compound	space group	case	theory	remark	result
PbHfO3/Sr0.5Pb0.5ZrO3 heterojunction on a (001) SrZr0.75Hf0.25O3 substrate	-	-	an ML model of a dielectric-dependent hybrid+SOC	this method failed a lab check	valence band discontinuity ΔEv (positive if higher in PbHfO3) -0.04 eV
bilayer of BiCl3	-	-	ML-r2SCAN+rVV10	this method failed a lab check	interfacial work of separation 0.192 J/m^2
Sr2Co4Zn3Al	P-4m2	-	ML-r2SCAN meta-GGA	-	bulk elastic modulus 66 GPa
hexagonal Ga3Lu2Pb3	P6_3/mcm, no. 193	(10-12) slab	ML-r2SCAN meta-GGA	-	surface energy per unit area 0.56 J/m^2